Neural-network predictions for materials that may not exist

Q: What does ML-HSE06 give for Tl₂Al₂(SO₄)₃ (space group #198)?
A: The ε_inf is 2.91.

Q: What does ML-r2SCAN+U and HSE06 give for KAg₂FeV₂O₈ (space group #147)?
A: The ε_inf is 4.38.

Task: estimate the ML-r²SCAN result for Ag2ZnGeSe2S2 (space group C2).
Answer: clamped-ion permittivity ε∞ computed with the r2SCAN functional 7.43

Task: estimate the ML-r2SCAN and HSE06 result for CaMg₂As₂ (space group #164).
Answer: ε_inf 7.58

Task: estimate the ML-r²SCAN result for Zn₄BeO₅ (space group #161).
Answer: clamped-ion permittivity ε∞ computed with the r2SCAN functional 3.98

Q: What does ML-r2SCAN and r2SCAN+rVV10 give for Cs₄SiS₄ (space group #9)?
A: The ε_inf is 3.39.

Q: What does ML-HSE06 give for Zn₃Nb₂O₂(PO₄)₄ (space group #1)?
A: The ε_inf is 3.04.

Q: What does ML-HSE06 give for YNbO4 (space group Pnc2)?
A: The ε_inf is 4.33.

Task: estimate the ML-HSE06 result for Be₄SSe₃ (space group #215).
Answer: ε_inf 5.38

Q: What does ML-r2SCAN and HSE06 give for CaVO3F (space group P21/m)?
A: The ε_inf is 3.53.

Task: estimate the ML-r²SCAN result for H2O2 (space group P-6m2).
Answer: ε_inf 2.42

Task: estimate the ML-r2SCANh result for RbTiOF₃ (space group #4).
Answer: ε_inf 2.59

Q: What does ML-r2SCAN and r2SCAN+rVV10 give for Ag₅Mo₅As₃P₂S₅ (space group #147)?
A: The ε_inf is 17.1.

Q: What does ML-r²SCAN give for Fe₂O₂(O₂) (space group #12)?
A: The ε_inf is 8.4.

Task: estimate the ML-r²SCAN result for Ba₁₂ScBi₆As₃ (space group #14).
Answer: clamped-ion permittivity ε∞ computed with the r2SCAN functional 8.7

Q: What does ML-r2SCAN and r2SCAN+rVV10 give for Ba₉Ca₂Al₄As₄P₈ (space group #12)?
A: The ε_inf is 8.4.

Task: estimate the ML-r²SCAN result for Hf₉Ge₂Sn₅O₃₂ (space group #3).
Answer: ε_inf 4.24

Task: estimate the ML-r²SCAN result for Y₇O₃N₅ (space group #160).
Answer: clamped-ion permittivity ε∞ computed with the r2SCAN functional 6.09

Q: What does ML-r²SCAN give for GaP₂ (space group #98)?
A: The clamped-ion permittivity ε∞ computed with the r2SCAN functional is 11.3.

Q: What does ML-HSE06 give for NaTh₂(PO₄)₃ (space group #6)?
A: The ε_inf is 2.87.

Q: What does ML-r2SCAN and r2SCAN+rVV10 give for NaBiS2 (space group P21/c)?
A: The ε_inf is 7.93.

Q: What does ML-HSE06 give for CaLu2Se4 (space group Cmcm)?
A: The ε_inf is 6.31.

Task: estimate the ML-r²SCAN result for CaRb₆F₈ (space group #148).
Answer: ε_inf 2.03

Q: What does ML-HSE06 give for Zn₃MoO₆ (space group #148)?
A: The ε_inf is 4.98.

Task: estimate the ML-r²SCAN result for Ba₇MgSnPb₇Se₁₆ (space group #67).
Answer: ε_inf 8.9

Task: estimate the ML-r²SCAN result for Ca4SnO6 (space group P42/mnm).
Answer: clamped-ion permittivity ε∞ computed with the r2SCAN functional 3.53

Q: What does ML-r²SCAN give for Bi2Sn2S5 (space group P-3m1)?
A: The ε_inf is 17.0.

Task: estimate the ML-r²SCAN result for Li₄GaRh₃O₈ (space group #166).
Answer: ε_inf 5.50

Task: estimate the ML-HSE06 result for K₃ScBr₆ (space group #148).
Answer: ε_inf 2.75

Q: What does ML-HSE06 give for Ca₃GeO₄Br₂ (space group #2)?
A: The ε_inf is 3.09.

Q: What does ML-HSE06 give for Ba2Ca3Ti2O9 (space group P21212)?
A: The ε_inf is 3.85.

Task: estimate the ML-r²SCAN result for Sr₃SnN₃ (space group #148).
Answer: ε_inf 6.85